rhombohedral Nb2C (R-3m)
functional: ML-DFT-r2SCAN
shear modulus G: 92 GPa

Sc4AsS3 (R-3m)
functional: ML-DFT-r2SCAN
shear modulus G: 62 GPa

CuZn(110) on a Sr-terminated SrZrO3(101) (orthorhombic perovskite type) substrate
functional: ML-r2SCAN+rVV10
remark: this method failed a lab check
interfacial cleavage energy: 1.04 J/m²

monoclinic Cu5Ni2Sc2 (C2/m)
functional: ML-DFT-r2SCAN
incompressibility: 137 GPa

1L-α-In2Se3 (octahedral In down) contacted by W(111)
functional: ML-r2SCAN+rVV10
unrelaxed interfacial cleavage energy: 4.30 J/m²

Ni(111) on a TiC(001) (rock salt type) substrate
functional: ML-r2SCAN+rVV10
remark: this method failed a lab check
interfacial cleavage energy: 3.44 J/m²

Te-Ge-As-Sb glass (23 at.% Ge, 19 at.% As and 10 at.% Sb, balance Te)
functional: ML-DFT-r2SCAN
remark: a learned potential made the glass
zero-frequency dielectric constant: 26.6

RbNdS2(0001) deposited on Bi2Se3O10(100)
functional: ML-r2SCAN+rVV10 with HSE06 band edges
remark: 4f levels left out
valence band offset (film relative to the substrate): 3.72 eV